copper gallium sulfide (101) on calcium fluoride (111) by ML-r²SCAN+rVV10 with HSE06 band edges => VBO (CuGaS2 − CaF2) 4.74 eV
Sc4C3(110) on cubic carbon(110) by ML-r²SCAN+rVV10 with HSE06 band edges => VBO (Sc4C3 − C) 1.52 eV
Sr2In2O5(100) on PZT 50/50 (110) [perovskite (100)] by ML-r²SCAN+rVV10 with HSE06 band edges => VBO (Sr2In2O5 − Pb2ZrTiO6) 1.11 eV
bismuth niobate (100) on bismuth oxyiodide (001), coincidence cell 2 by ML-r²SCAN+rVV10 with HSE06 band edges => VBO (BiNbO4 − BiOI) -0.50 eV
antimony trisulfide (100) on lanthanum ferrite (001), coincidence cell 2 by ML-r²SCAN+rVV10 with HSE06 band edges => VBO (Sb2S3 − LaFeO3) 1.10 eV
Fm-3m LiF(100) on P-3m1 HfSe2(0001) by ML-r²SCAN+rVV10 with HSE06 band edges => VBO (LiF − HfSe2) -3.57 eV
silicon triboride (010) on germanium(100), coincidence cell 2 by ML-r²SCAN+rVV10 with HSE06 band edges => VBO (SiB3 − Ge) -1.23 eV
Fm-3m CaS(100) on Cmcm SnSe(010) by ML-r²SCAN+rVV10 with HSE06 band edges => VBO (CaS − SnSe) -1.40 eV
R3m InSe(0001) on P63/mmc BaNiO3(10-10) by ML-r²SCAN+rVV10 with HSE06 band edges => VBO (InSe − BaNiO3) 0.16 eV
Mg2PN3(100) on aluminum phosphide (110) by ML-r²SCAN+rVV10 with HSE06 band edges => VBO (Mg2PN3 − AlP) -0.26 eV
rubidium chloride (100) on Ba2ZrO4(001) by ML-r²SCAN+rVV10 with HSE06 band edges => VBO (RbCl − Ba2ZrO4) -2.05 eV
tantalum(V) nitride (110) on barium magnesium niobate (0001) by ML-r²SCAN+rVV10 with HSE06 band edges => VBO (Ta3N5 − Ba3MgNb2O9) 2.07 eV